Wherever a method is named below, the value is a machine-learned estimate of what it would give, not a calculation or measurement. Some random noise has been added.

In ML-predicted r2SCAN meta-GGA, the interfacial segregation energy (energy at the preferred interface site, taking the semiconductor interior as zero) associated with the Ni interstitial at the interface that Si(100) forms with Bi (arsenic type) (remark: an idealized interface) is -0.3 eV.
With ML-predicted HSE06 hybrid DFT, the binding energy (neutral defects, positive = bound) for zinc incorporated on the silicon sublattice complexed with the hydrogen interstitial in zinc-blende SiGe (F-43m, ordered alloy structure) is 1.5 eV.
The ML-predicted HSE06 hybrid DFT data give the E_bind (positive means attraction) for neutral pair from neutral constituents for a defect pair of nitrogen in an interstitial position and yttrium at the silicon position in zincblende SiGe (F-43m, cubic, chemically ordered alloy) as about 2.0 eV.
Here the neutral binding energy (referenced to the two isolated neutral defects, positive if pairing is favoured) for ML MoS$_{2}$ in which the S vacancy has captured one Zn atom adsorbed on the sheet is given by ML-predicted HSE06 hybrid DFT as 2.8 eV.
ML-predicted r2SCAN meta-GGA puts the work of adhesion (energy per area to part the interface into relaxed surfaces, leaving the impurity where the energy is lower) for the Ga(010)/CaTiO$_{3}$(001) (orthorhombic perovskite type) boundary decorated with F impurities at 1.2e15 cm⁻² (remark: not checked against measurements) at 1.1 J m⁻².
Question: For the B_i defect bound to a monovacancy with two Sn substituted in its first shell in α-germanium (remark: all defects neutral), what is the incremental interstitial binding energy in ML-predicted HSE06 hybrid DFT? Answer: 5.17 eV.
Based on ML-predicted r2SCAN meta-GGA, the segregation energy (minimum dopant energy over interface sites minus its energy within the semiconductor) for a single Na interstitial at the junction of ScSi and Si(111) (remark: an idealized interface) is estimated at -0.2 eV.
The ML-predicted HSE06 hybrid DFT number for the complex binding energy (sum of the two neutral formation energies minus that of the neutral pair) of the first-neighbour pair formed by Au substituting for Mo and Si substituting for Mo in ML MoSe$_{2}$ is 1.3 eV.
Question: For Ta$_{3}$Au on Si(110) with the Ag interstitial at the interface (remark: an idealized interface), what is the dopant segregation energy (best interface site relative to the semiconductor interior, negative if the interface is preferred) in ML-predicted r2SCAN meta-GGA? Answer: -2.8 eV.
Based on ML-predicted r2SCAN meta-GGA, the interfacial work of separation (both surfaces relaxed, impurity retained by the one that binds it more strongly) for the interface between Mg(0001) and B-terminated MgB$_{2}$(0001) (aluminium diboride type) containing P at 7.0 atoms per nm² (remark: not checked against measurements) is estimated at 1.7 J m⁻².
In ML-predicted r2SCAN+rVV10, the work of separation (relaxed separated slabs minus the joined interface, per unit area, with the impurity on its preferred side) associated with Tl(0001) on TaSi$_{2}$(10$\bar{1}$1) (C40 type) with B at a coverage of 0.86 ML between them (remark: this method has passed no lab check, and failed one on pairs that react) is about 1.0 J m⁻².
For a vacancy decorated with four Zn on adjacent substitutional sites in diamond cubic silicon (No. 227) with interstitial Cu attached (remark: all defects neutral), ML-predicted HSE06 hybrid DFT gives the binding energy of the added interstitial as 1.65 eV.
Estimated interfacial work of separation for Au(001) in contact with SiO$_{2}$(101) (α-cristobalite structure) across an interface containing 0.43 ML of Al (remark: this method failed a lab check: a work of adhesion's change between two substrates) (ML-predicted r2SCAN+rVV10): about 0.5 J m⁻².
[ML-predicted r2SCAN meta-GGA] The solute segregation energy (energy with the dopant at its preferred interface site less that with it in the semiconductor) for interstitial O at the TaSi$_{2}$/Ge(110) interface (remark: an idealized interface) is -1.6 eV.
